Approximate values: calculated results with some random noise added.

Applied to the 2D heterostructure MoSi₂N₄/GeS (remark: this method failed a lab check: barrier for holes), approximate r²SCAN+rVV10 with HSE06 band edges gives the hole barrier from the lower sheet into the upper as 0.70 eV.
If you need the hole barrier from the lower sheet into the upper for the 2D heterostructure YOBr/SnSe₂ (remark: this method failed a lab check: barrier for holes), approximate r²SCAN+rVV10 with HSE06 band edges gives 2.1 eV.
Checked the approximate r²SCAN+rVV10 with HSE06 band edges hole barrier from the lower sheet into the upper for the 2D heterostructure MoSeS/Mo₀.₇₅W₀.₂₅S₂ (remark: this method failed a lab check: barrier for holes) and got -0.1 eV.
For the 2D heterostructure PtTe₂/ZnPS₃ (remark: this method failed a lab check: barrier for holes), the hole barrier from the lower sheet into the upper expected from approximate r²SCAN+rVV10 with HSE06 band edges is -2.76 eV.
The short answer is that the approximate r²SCAN+rVV10 with HSE06 band edges hole barrier from the lower sheet into the upper for the 2D heterostructure MoTeSe/GaS (remark: this method failed a lab check: barrier for holes) is -1.3 eV.
Within the approximate r²SCAN+rVV10 with HSE06 band edges approximation, the hole barrier from the lower sheet into the upper for MoSTe on GaSe (remark: this method failed a lab check: barrier for holes) takes the value -1.8 eV.
Applied to the 2D heterostructure CF/BiTeBr (remark: this method failed a lab check: barrier for holes), approximate r²SCAN+rVV10 with HSE06 band edges gives the hole barrier from the lower sheet into the upper as 2.20 eV.
Modelling LaOI on HfSe3 (remark: this method failed a lab check: barrier for holes) with approximate r²SCAN+rVV10 with HSE06 band edges, one finds that the hole barrier from the lower sheet into the upper is 1.2 eV.
Density functional theory with approximate r²SCAN+rVV10 with HSE06 band edges puts the hole barrier from the lower sheet into the upper for the 2D heterostructure BiOCl/Mo₀.₅W₀.₅Te₂ (remark: this method failed a lab check: barrier for holes) at about 3.21 eV.
In this work, the hole barrier from the lower sheet into the upper for the 2D heterostructure Mo₀.₂₅W₀.₇₅Te₂/PtS₂ (remark: this method failed a lab check: barrier for holes) at the approximate r²SCAN+rVV10 with HSE06 band edges level is about -2.01 eV.
Entry for the 2D heterostructure GaSe/PbFI (remark: this method failed a lab check: barrier for holes): approximate r²SCAN+rVV10 with HSE06 band edges hole barrier from the lower sheet into the upper = -0.9 eV.
The entry for MoTeS on MoSSe (remark: this method failed a lab check: barrier for holes) records the approximate r²SCAN+rVV10 with HSE06 band edges hole barrier from the lower sheet into the upper as 0.72 eV.
For the hole barrier from the lower sheet into the upper of PtSeS on MoSe2 (remark: this method failed a lab check: barrier for holes), approximate r²SCAN+rVV10 with HSE06 band edges yields 0.63 eV.
Note that the approximate r²SCAN+rVV10 with HSE06 band edges hole barrier from the lower sheet into the upper for the 2D heterostructure Mo₀.₇₅W₀.₂₅Se₂/PtSe₂ (remark: this method failed a lab check: barrier for holes) is -0.85 eV.
We report the approximate r²SCAN+rVV10 with HSE06 band edges hole barrier from the lower sheet into the upper for the 2D heterostructure MoSeTe/Bi₂Se₃ (remark: unreliable, as it has next to no gap; this method failed a lab check: barrier for holes) as about -1.2 eV.
The table lists the approximate r²SCAN+rVV10 with HSE06 band edges hole barrier from the lower sheet into the upper for the 2D heterostructure LaOBr/PdSe₂ (remark: this method failed a lab check: barrier for holes) as about 2.13 eV.
The approximate r²SCAN+rVV10 with HSE06 band edges prediction for the hole barrier from the lower sheet into the upper of the 2D heterostructure MoSSe/ZrS₂ (remark: this method failed a lab check: barrier for holes) is -1.47 eV.
At the approximate r²SCAN+rVV10 with HSE06 band edges level, the hole barrier from the lower sheet into the upper for the 2D heterostructure Bi₂Te₂S/MoSi₂N₄ (remark: this method failed a lab check: barrier for holes) is -0.49 eV.
